Values estimated by a neural network for known or invented materials (not first-principles results).

tetragonal CdZnTe2 (100) [zincblende (110)] on cubic barium oxide (100) was studied in ML-r2SCAN+rVV10 (remark: this method failed a lab check), where its work of separation equals 0.39 J/m². monoclinic protactinium oxytribromide (001) on cubic zirconium dodecaboride (100) was studied in ML-r2SCAN+rVV10 (remark: this method failed a lab check), where its work of separation equals 0.49 J/m². loellingite iron diarsenide (101) on rhombohedral RbErS2 (0001) was studied in ML-r2SCAN+rVV10 (remark: this method failed a lab check), where its work of separation equals 0.35 J/m². Within ML-r2SCAN+rVV10, fcc aluminum (100) on rhombohedral strontium cyanamide (01-12) (remark: this method failed a lab check) is found to have a work of separation of 0.62 J/m². hexagonal LaGa2 (0001) on orthorhombic AlGaN2 (100) [wurtzite (11-20)], coincidence cell 2 was studied in ML-r2SCAN+rVV10 (remark: this method failed a lab check), where its work of separation equals 2.30 J/m². Within ML-r2SCAN+rVV10, cubic indium phosphide (100) on β-ZrMo2O8 (20-1) (remark: this method failed a lab check) is found to have a work of separation of 0.74 J/m². Within ML-r2SCAN+rVV10, body-centered tetragonal indium (101) on orthorhombic zinc orthostannate (101) [spinel (111)] (remark: this method failed a lab check) is found to have a work of separation of 1.44 J/m². Within ML-r2SCAN+rVV10, rutile ruthenium dioxide (110) on tetragonal zinc germanium arsenide (101) (remark: this method failed a lab check) is found to have a work of separation of 1.31 J/m². hexagonal niobium nitride (10-10) on cubic germanium (100) was studied in ML-r2SCAN+rVV10 (remark: this method failed a lab check), where its work of separation equals 1.25 J/m². I41/a SrZnF4(101) on P63mc ZnO(10-10) was studied in ML-r2SCAN+rVV10 (remark: this method failed a lab check), where its work of separation equals 1.38 J/m². Within ML-r2SCAN+rVV10, cubic cadmium telluride (111)A on rhombohedral aluminum carbide (0001) (remark: this method failed a lab check) is found to have a work of separation of 0.47 J/m². tetragonal AlInP2 (112) [zincblende (110)] on orthorhombic K2PtS2 (013) was studied in ML-r2SCAN+rVV10 (remark: this method failed a lab check), where its work of separation equals 0.61 J/m². Within ML-r2SCAN+rVV10, orthorhombic Ti9Se2 (100) on tantalum nitride (11-20) [P-62m] (remark: this method failed a lab check) is found to have a work of separation of 3.96 J/m². Fm-3m NiSi2(110) on Fm-3m LiH(100) was studied in ML-r2SCAN+rVV10 (remark: this method failed a lab check), where its work of separation equals 0.54 J/m². fcc silver (110) on rhombohedral thorium(IV) nitride (0001) was studied in ML-r2SCAN+rVV10 (remark: this method failed a lab check), where its work of separation equals 1.08 J/m². Within ML-r2SCAN+rVV10, Fm-3m NbN(100) on P-31m PbSb2O6(10-12) (remark: this method failed a lab check) is found to have a work of separation of 2.15 J/m². bcc chromium (100) on tetragonal lead titanate (210), coincidence cell 3 was studied in ML-r2SCAN+rVV10 (remark: this method failed a lab check), where its work of separation equals 2.22 J/m². Within ML-r2SCAN+rVV10, cubic silver bromide (100) on hexagonal Y5Ge3 (10-10) (remark: this method failed a lab check) is found to have a work of separation of 2.29 J/m². tetragonal strontium hydride bromide (001) on monoclinic lanthanum tantalate (100) was studied in ML-r2SCAN+rVV10 (remark: this method failed a lab check), where its work of separation equals 0.39 J/m². Within ML-r2SCAN+rVV10, Cmc21 BaMgF4(010) on I4/mmm Ca4Sb2O(001) (remark: this method failed a lab check) is found to have a work of separation of 0.57 J/m². tetragonal lanthanum oxybromide (001) on tetragonal Ba2ZnN2 (101), coincidence cell 2 was studied in ML-r2SCAN+rVV10 (remark: this method failed a lab check), where its work of separation equals 0.28 J/m². Within ML-r2SCAN+rVV10, orthorhombic strontium pyroniobate (010) on orthorhombic antimony trisulfide (100) (remark: this method failed a lab check) is found to have a work of separation of 0.35 J/m². Within ML-r2SCAN+rVV10, δ-NbN (100) on cubic zinc sulfide (100) (remark: this method failed a lab check) is found to have a work of separation of 1.06 J/m². cubic SnF3 (100) on cubic strontium titanate (100) was studied in ML-r2SCAN+rVV10 (remark: this method failed a lab check), where its work of separation equals 1.02 J/m².